At the ML-HSE06 + SOC level, the junction between InP and MgTeSe (68.75% Se) on a (001) ZnSe₀.₂₅Te₀.₇₅ substrate (remark: this method failed a lab check) shows a conduction band offset of MgTe₀.₃₁₂₅Se₀.₆₈₇₅ with respect to InP of 0.95 eV. At the ML-r²SCAN level, the (110) surface plane of Cs₂LiVO₄ in Cmc2₁ shows a valence band maximum below the vacuum level of 4.55 eV.